Estimates for ideal, clean interfaces

surrogate r2SCAN+rVV10 gives hexagonal Nb2AlC(0001) grown on α-W(111) a work of separation of 5 J/m².
surrogate r2SCAN+rVV10 predicts that R-3m Ca2PI(10-14) on Fm-3m LiBr(100) has a work of separation of 0.4 J/m².
surrogate r2SCAN+rVV10 gives rutile-type IrO2(110) grown on trigonal PtS2(0001) (remark: this method failed a lab check: work of separation) a work of separation of 0.7 J/m².